Estimates from a network trained on simulations for real and hypothetical materials (not simulated directly):

ML-r²SCAN with HSE06 band edges gives a vacancy on the Ir sublattice (V_Ir) in IrSb2 [P21/c] (in the growth environment that most promotes this defect) (remark: further charges may be stable) a formation energy with Fermi level in mid gap of 2.78 eV.

ML-r²SCAN+rVV10 with HSE06 band edges gives a substitutional Al impurity at the Mg site (Al_Mg) in MgZnSe2 [P-4m2] (in the growth environment that most promotes this defect) (remark: further charges may be stable) a formation energy with Fermi level in mid gap of -0.48 eV.

an ML model of the study of a defect (r²SCAN+rVV10, against HSE06's band edges) gives a substitutional N impurity at the O site (N_O) in Sr2ScGaO5 [Ima2] (remark: further charges may be stable) a defect's formation energy in mid-gap, under the growth that favours it of 1.58 eV.

an ML model of the study of a defect (r²SCAN, against HSE06's band edges) predicts that N on O's site in HfZrO4 [P21] (remark: further charges may be stable) has a defect's formation energy in mid-gap, under the growth that favours it of 1.40 eV.